formula	symmetry	functional	net magnetization [μB/atom]
orthorhombic Fe₉Mg₄Pt₃Sn₂	Pmmn	ML-r2SCAN	1.291
tetragonal BCs₃Se₃	P4̄	ML-r2SCAN+rVV10	0.000
cubic ordered ZnTe₀.₁₂₅Se₀.₈₇₅	F4̄3m	ML-r2SCAN	0.000
Mg2ZrSi3Rh	R-3	ML-r2SCAN	0.000